# Learned estimates of DFT results for real and hypothetical materials (not simulated directly)

## Al3MoW4O18 (No. 7)
ML-r2SCAN+U results
VB1–VB2 splitting in the spin channel of the VBM: 0.01 eV

## Ba2CePtO6 (Fm-3m)
ML-r2SCAN+U results
VB1–VB2 splitting in the spin channel of the VBM: 0.00 eV

## Sr4MnTi3O12 (No. 229)
ML-r2SCAN+U results
VB1–VB2 splitting in the spin channel of the VBM: 0.00 eV

## Fr3GdI4Cl2 (No. 5)
ML-r2SCAN+rVV10 results
VB1–VB2 splitting in the spin channel of the VBM: 0.03 eV

## Na2Mn3CuC6O18 (No. 72)
ML-r2SCAN+U results
VB1–VB2 splitting in the spin channel of the VBM: 0.02 eV

## BaRuUO6 (No. 149)
ML-r2SCAN results
VB1–VB2 splitting in the spin channel of the VBM: 0.57 eV

## ZnSr2CoO5 (No. 140)
ML-r2SCAN+U results
VB1–VB2 splitting in the spin channel of the VBM: 0.01 eV

## Sr2AgUO6 (No. 14)
ML-r2SCAN+U results
VB1–VB2 splitting in the spin channel of the VBM: 0.00 eV

## PbCa7In6V2O23 (P1)
ML-r2SCAN+U results
VB1–VB2 splitting in the spin channel of the VBM: 0.01 eV

## Ba3Pu2O7 (No. 4)
ML-r2SCAN results
VB1–VB2 splitting in the spin channel of the VBM: 0.01 eV

## C7H14MnSe12 (No. 2)
ML-r2SCAN+U+rVV10 results
VB1–VB2 splitting in the spin channel of the VBM: 0.08 eV

## InCrSe3 (No. 36)
ML-r2SCAN+rVV10 results
VB1–VB2 splitting in the spin channel of the VBM: 0.06 eV

## Cd3MnS4 (No. 13)
ML-r2SCAN results
VB1–VB2 splitting in the spin channel of the VBM: 0.01 eV

## SrRuMoO6 (P312)
ML-r2SCAN results
VB1–VB2 splitting in the spin channel of the VBM: 0.60 eV

## Ca2CrAsO6 (P21/m)
ML-r2SCAN+U+rVV10 results
VB1–VB2 splitting in the spin channel of the VBM: 0.02 eV

## Ca2NiPaO6 (No. 12)
ML-r2SCAN+U results
VB1–VB2 splitting in the spin channel of the VBM: 0.47 eV